Estimates, from a fitted model

Columns: ML-estimated highest zone-centre phonon frequency [cm⁻¹]; ML-estimated volume per atom [Å^3]; ML-estimated thermal conductivity k [W/(m K)]; ML-estimated formation enthalpy [eV atom⁻¹]; ML-estimated Debye temperature θ_D [K]
NiO2 = 650 9.76 61 -0.77 472
AgKLa2 = 130 38.4 8.6 -0.07 134
Fe0.95Mn0.05Cr2S4 = 380 17.86 2.80 -0.73 375
CaRu4Sb12 = 240 23.4 2.21 -0.32 269
cubic Cl6Cs2SnTe (Pm-3m) = 300 33.5 0.426 -1.50 145
Co0.72Cu0.28Fe2O4 = 670 10.49 6.3 -1.58 502
H6SiTl2 = 2100 15.85 1.93 0.17 151
O7Te2 = 840 11.57 28.2 -0.88 518